Estimates, from a fitted model

Columns: ML-estimated volume per atom [Å³]; ML-estimated formation enthalpy [eV per atom]; ML-estimated Debye temperature Θ_D [K]; ML-estimated modulus of elasticity [GPa]
AsCF6H6N3, 10.43 -1.10 248 16.8
ZnH5C2O4F, 9.40 -1.12 353 33.6
RbDyTe4, 35.2 -1.05 170 40.1
C9H6N12Cu4Cd4, 14.03 0.20 222 26.4
CoTe2C2N2, 21.2 0.34 187 28.3
Pr2Mn3Co9P7, 12.94 -0.75 448 231
Rb2MnH9, 13.87 -0.11 253 23.2
TbMnSbS, 24.1 -1.25 231 69
Ba10Cu5Bi10S29, 26.1 -1.14 220 59
Gd2.97Bi0.03Ga5O12, 11.86 -2.87 510 217
Bi2BS5, 22.5 -0.40 194 41.0
NaH8PN, 10.79 -0.15 341 20.7
CaCNClO, 16.02 -1.73 337 48.6
Al5CoTi2 (C2/c, no. 15), 14.99 -0.49 570 207
Tb3Mg0.5Si0.5Ge0.5S7, 21.2 -1.84 305 86
ClNO3Sr, 15.77 -1.54 283 39.9